Task: estimate the ML-r²SCAN result for the (2 1 0) face of LaCoAl₃ in Pnma.
Answer: workfunction 3.67 eV

Q: What does ML-r²SCAN give for the (331) surface of ScW2Fe in Fm-3m?
A: The workfunction is 3.67 eV.

Q: What does ML-r²SCAN give for the (0 4 1) face of Er₂ReS₆ in Pbam?
A: The workfunction is 5.31 eV.

Q: What does ML-LDA give for the (0 0 1) face of YSc₂InN in P4/mmm?
A: The workfunction is 3.12 eV.

Task: estimate the ML-r²SCAN result for the (1 1 2) face of NbSc₂ in I4/mmm.
Answer: workfunction 3.28 eV

Q: What does ML-r²SCAN give for the (1 1 0) face of V₆HgSi in Pm-3?
A: The workfunction is 4.10 eV.

Task: estimate the ML-r²SCAN result for the (0 1 0) face of IrCuC in Fdd2.
Answer: workfunction 5.04 eV

Q: What does ML-r²SCAN give for the (0001) face of TmTa₅GePAuC₂ in P-6m2?
A: The workfunction is 4.37 eV.

Q: What does ML-r²SCAN give for the (010) surface of ZrCoPd in Cmcm?
A: The workfunction is 4.27 eV.

Q: What does ML-r²SCAN give for the (0 0 1) face of SrMg₈Rh₄ in I4/mmm?
A: The workfunction is 3.19 eV.

Q: What does ML-r²SCAN give for the (1 1 1) face of Zr₂Ti₂CuOF in P4/mmm?
A: The workfunction is 3.56 eV.

Task: estimate the ML-r²SCAN result for the (112) surface of Ta2CoB2 in Immm.
Answer: workfunction 4.59 eV